{"compound": "cubic Sc4C3(110)/cubic SrTiO3(100) junction", "method": "ML-r2SCAN+rVV10", "remark": "this method failed a lab check", "W_sep [J m⁻²]": 2.7}
{"compound": "SnBi2PdPtS3", "space_group": "P-1", "method": "ML-r2SCAN+rVV10", "unscreened plasma frequency [eV]": 1.7}
{"compound": "Rb2Cd5Te3As6", "space_group": "R3m", "method": "ML-r2SCAN+rVV10", "isotopically pure average lattice thermal conductivity at 300 K (r2SCAN, BTE) [W/mK]": 0.7}
{"compound": "SrMg5Sb4", "space_group": "P-3m1", "system": "point defect Va_Sr×, Sr-rich", "method": "ML-r2SCAN meta-GGA", "energy of formation [eV]": 3.8}